Machine-learning estimates for real and hypothetical materials.

ML-r2SCAN+rVV10 gives Bi2Ca3Ga [C2/m] an average sound velocity of 2.05 km/s.
ML-HSE predicts that S3SnTl2 [P-1] has a R (below Eg) of 0.200.
ML-r²SCAN predicts that AlCo4Hf9Ir2Mn2 [I4/mmm] has a maximum spin moment within an atomic sphere of 1.52 Bohr magnetons.
ML-r²SCAN predicts that Ir3Ge7 [Im-3m] has a shear wave velocity of 3.03 km/s.